Predictions of a model fitted to DFT for real and hypothetical materials.

ML-HSE06 run on Cs3RbAs2O6 (P1, no. 1) finished: electronic permittivity = 2.64
ML-r2SCAN+rVV10 run on (0 1 0) aluminum oxide chloride surface (Pmmn, no. 59) finished: ionization potential = 8.32 eV
ML-r²SCAN run on In10RbAgS16 (P-4m2, no. 115) finished: hole mass = 1.99 m_e
ML-r²SCAN run on Sn4PaCs9O4F22 (C2/m, no. 12) finished: hole mass = 23.0 m_e
ML-r²SCAN run on CrTlP2S7 (C2, no. 5) finished: formation energy = -0.53 eV per atom
ML-r2SCAN with HSE06's shift run on amorphous aluminum titanium hafnium oxide (Al0.54Ti0.33Hf0.13O1.73) (remark: a learned potential made the glass; this method failed a lab check) finished: predicted Tauc gap = 4.31 eV
ML-r²SCAN run on Zn2Y5 (C2/c, no. 15), Zn/Y site exchange, charge: 0 finished: energy to exchange two nearby atoms = 1.94 eV
ML-r2SCAN+rVV10 run on GeAs2O4 homobilayer (remark: this method failed a lab check) finished: work of separation = 0.317 J/m²
ML-r²SCAN run on Rh6Pd7Pr2O20 (I4/m, no. 87) finished: shear modulus = 66 GPa
ML-r²SCAN run on TiLa4Si3S4O10 (I4/mmm, no. 139) finished: mean electron effective mass = 5.0 electron masses
ML-r²SCAN run on Mo8Sc3YNa4O32 (P-1, no. 2) finished: electronic permittivity = 3.48
ML-HSE06 run on HgFr2Cl4 (I4/mmm, no. 139) finished: predicted band gap = 2.56 eV
ML-r2SCAN+rVV10 run on (1 0 2) Bi2ZnSr surface (I4/mmm, no. 139) finished: surface energy = 0.60 J/m²
ML-r²SCAN run on (0 0 1) Ga3CoLa6 surface (P2_1/c, no. 14) finished: surface energy = 0.82 J/m²
ML-r2SCAN, without spin-orbit coupling, over all directions run on Ni3SrB4O10 (Pmn2_1, no. 31) finished: mean electron effective mass = 19.9 electron masses
ML-r²SCAN run on Mn3Re4Er2B6 (R-3m, no. 166) finished: bulk modulus = 197 GPa
ML-r2SCAN+rVV10 with HSE06 band edges run on monolayer ZrSe3 on PtTe (remark: this method failed a lab check) finished: electron barrier = 0.42 eV
ML-r²SCAN run on Ir3Ni6TcHf2 (P4/mmm, no. 123) finished: resistivity at 300 K = 27.3 μΩ cm
ML-r²SCAN run on ZrO2–crystalline W3ZrN4 interface (remark: a learned potential made the glass; this method failed a lab check) finished: effective work function = 4.24 eV
ML-r2SCAN+rVV10 with HSE06 band edges run on triclinic HfZrO4 (001) [baddeleyite (001)]/c-BN (100) heterostructure finished: valence offset (film less substrate) = -1.68 eV
an ML model of a dielectric-dependent hybrid + SOC run on KNb0.25Ta0.75O3/KSb0.75Ta0.25O3 heterojunction, (001) orientation, at the in-plane lattice constant of K0.5Ag0.5TaO3 (remark: this method failed a lab check) finished: electron barrier from the first layer into the second = -0.71 eV
ML-r²SCAN run on MoSc2C3 (C2/m, no. 12) finished: predicted band gap = 0.00 eV
an ML model of the study of a defect (r2SCAN, against HSE06's band edges, with one trapped carrier's self-interaction removed) run on NbRhCa2O6 (P2_1/c, no. 14), Tb at the Ca position (remark: further charges may be stable) finished: defect's formation energy in mid-gap, under the growth that favours it = 0.12 eV
ML-r2SCAN+rVV10 run on 1L PdSe2/1T-TaSe2 interface finished: unrelaxed work of separation = 0.28 J/m²